Machine-learning estimates, not calculations

Cd(0001) on Ca-ended CaTiO3(010) (orthorhombic perovskite structure)
functional: ML-estimated r2SCAN+rVV10
remark: this method failed a lab check: a work of adhesion's change between two substrates
interfacial work of separation: 0.55 J m-2

Cs2TeBr6(100) (Fm-3m) on MgS(100) (Fm-3m)
functional: ML-estimated r2SCAN+rVV10
interfacial work of separation: 0.15 J m-2

CuScO2(11-20) (P63/mmc) on LiF(100) (Fm-3m)
functional: ML-estimated r2SCAN+rVV10
interfacial work of separation: 0.77 J m-2

MgAu(110) (Pm-3m) on MgF2(110) (P42/mnm)
functional: ML-estimated r2SCAN+rVV10
remark: this method failed a lab check: work of separation
interfacial work of separation: 0.62 J m-2

P-6m2 TaN(11-20) on Pm-3m YPt3(111)
functional: ML-estimated r2SCAN+rVV10
interfacial work of separation: 4.31 J m-2

TaS2(0001) (P63/mmc) on CuAlO2(11-20) (P63/mmc)
functional: ML-estimated r2SCAN+rVV10
remark: this method failed a lab check: work of separation
interfacial work of separation: 0.66 J m-2

Ni(100) (Fm-3m) on LaCuO3(01-12) (R-3c)
functional: ML-estimated r2SCAN+rVV10
interfacial work of separation: 3.79 J m-2

P-31m Ta2N(10-10) on Pnma YAlO3(100)
functional: ML-estimated r2SCAN+rVV10
remark: this method failed a lab check: work of separation
interfacial work of separation: 2.23 J m-2